Q: What does ML-HSE06+D3 give for GaInLi2S2Se2 in P-1?
A: The formation energy is -1.02 eV/atom.

Q: What does ML-r2SCAN+rVV10 give for melt-quenched amorphous 63TiO2-19PbO-18SiO2 (mol%) (remark: a learned potential made the glass)?
A: The formation energy is -2.98 eV/atom.

Q: What does ML-r2SCAN+rVV10 give for the cubic CaTe(100)/hexagonal Ru(10-10) interface, fit 3 (remark: this method failed a lab check)?
A: The work of separation is 1.86 J/m².

Task: estimate the ML-r2SCAN+rVV10 result for the tetragonal Ga2Te5(100)/orthorhombic BaMgF4(010) interface (remark: this method failed a lab check).
Answer: work of separation 0.20 J/m²

Q: What does ML-r2SCAN give for the (100) surface plane of AgCuS in F-43m?
A: The surface energy is 0.28 J/m2.

Q: What does ML-r2SCAN give for amorphous Si55La36Mg9 oxide (remark: a learned potential made the glass)?
A: The formation energy is -3.25 eV/atom.

Q: What does ML-HSE06 + spin-orbit coupling give for an InxGa1−xAs (x = 0.125)/GaAs1−xPx (x = 0.4375) heterostructure, coherently strained to (001)-oriented InP (remark: this method failed a lab check)?
A: The hole barrier from the first layer into the second is 0.04 eV.

Task: estimate the ML-r2SCAN result for the (11-20) surface plane of AgCuPdPt in R3m.
Answer: work function 4.85 eV